Estimates, from a fitted model

For each compound: ML-estimated fundamental band gap [eV]; ML-estimated volume per atom [Å³]; ML-estimated highest zone-centre phonon frequency [cm^-1]; ML-estimated polycrystalline bulk modulus [GPa]
SbP2H18C6Cl2.75I0.25, 4.1 12.3 3176 9.7
KSb4Ta3O12, 3.2 16.1 876 56
Ti0.8V0.2F3 (R-3c, No. 167), 2.3 14.0 648 48.0
Rb2SrNb2Se11, 1.5 29 314 19.1
Ca2.9Sr0.1InP3, 1.5 24 334 52
HgBe2Sb2, 0.46 21 398 60
Nb0.1V0.9Zn2BiO6 (P-1), 2.5 13.2 892 75
Sr3Ga4Si2O5, 1.8 16.4 740 82
Na2CdSi2Se6, 2.7 26 481 25.3
EuGa2GeS6, 2.6 22 429 44.6
Hf0.19Ti0.81Se2, 0.09 22 295 40.0
CPtGe, 0.9 14.2 824 164
K3EuV3Te9S, 0.38 32 360 21.3
Tl4CdSe2S7, 1.7 26 379 26.6
AgCl0.06Br0.94, 2.6 24 105 39.1
MgTi2S5 (Cmcm, No. 63), 0.9 19.2 404 67